# A fitted model's guesses for real and hypothetical materials (not simulated directly)

compound; functional; remark; work of separation W_sep [J/m^2]
Bi(0001) on Zr-ended SrZrO3(010) (orthorhombic perovskite structure); ML-r²SCAN+rVV10; this method failed a lab check; 0.43